These calculated values have been blurred a little, so none is exact

approximate HSE06 gives P interstitial in charge state +5 in HfZrO4 (Pc) (ordered ferroelectric) (remark: r2SCAN's barrier changed by -0.33 eV from the smaller supercell to the larger, so it may not be converged in the cell's size) a kinetic barrier to long-range diffusion (along [1 0 0]) of 1.54 eV.

approximate r2SCAN predicts that the 0 state of C(i) in InP (F-43m) (zinc-blende, unpaired electrons: 2) (remark: If the spin changes on the way, to 0 unpaired electrons, the barrier in r2SCAN could be as low as 1.05 eV; If the spin changes on the way, to 0 unpaired electrons, the barrier in HSE06 could be as low as 1.12 eV) has a kinetic barrier to long-range diffusion (in all three dimensions) of 1.5 eV.